# Output of a DFT surrogate (not first-principles results)

formula; symmetry; theory; surface energy [J/m2]
Ga₁₆WMo₇O₃₂(112̄) surface; Cm, monoclinic; ML-r2SCAN; 0.8